Within ML-r²SCAN, La3Co4Ni2 [C2/m] is found to have a Drude plasma energy ħΩ_p of 1.97 eV.

Within ML-r²SCAN, ordered Hf0.25Zr0.75Au [Immm] is found to have a Drude plasma energy ħΩ_p of 3.96 eV.

SmEr6Si6 [P6/mmm] was studied in ML-r²SCAN, where its Drude plasma energy ħΩ_p equals 2.20 eV.

InIr6Zn5 [Immm] was studied in ML-r²SCAN, where its Drude plasma energy ħΩ_p equals 6.74 eV.

ZrGaSiMo2 [P4/mbm] was studied in ML-r²SCAN, where its Drude plasma energy ħΩ_p equals 3.56 eV.

Hf4Mn3Co6Ag [Amm2] was studied in ML-r²SCAN, where its Drude plasma energy ħΩ_p equals 2.29 eV.

Within ML-r²SCAN, Ni3RuSi4 [Pm] is found to have a Drude plasma energy ħΩ_p of 3.70 eV.

La3Cu3Si4Sn2 [P321] was studied in ML-r²SCAN, where its Drude plasma energy ħΩ_p equals 2.68 eV.

Within ML-r²SCAN, Cr2Rh3C [Pmmm] is found to have a Drude plasma energy ħΩ_p of 3.54 eV.

LaCu2O2 [I4/mmm] was studied in ML-r²SCAN, where its Drude plasma energy ħΩ_p equals 3.67 eV.

SrIr3Cu2 [P6/mmm] was studied in ML-r²SCAN, where its Drude plasma energy ħΩ_p equals 3.62 eV.

Fe5SrP [P4/mmm] was studied in ML-r²SCAN, where its Drude plasma energy ħΩ_p equals 3.04 eV.